{"formula": "amorphous Al0.77Ca0.17Zr0.06O1.45", "xc": "ML-r2SCAN+rVV10", "remark": "a learned potential made the glass", "average number of nearest neighbors per cation": 4.8}
{"formula": "amorphous Mg0.44B0.23Hf0.18Si0.15O1.445", "xc": "ML-r2SCAN+rVV10", "remark": "a learned potential made the glass", "average number of nearest neighbors per cation": 4.7}